Machine-learning estimates, not calculations

| formula | theory | work of interfacial separation [J/m^2] |
|---|---|---|
| NdMg2(111) covered by Ta2GaC(0001) | ML-predicted r2SCAN+rVV10 | 3.15 |
| R-3m CdCN2(01-12) on P4/nmm CaHCl(001) | ML-predicted r2SCAN+rVV10 | 0.29 |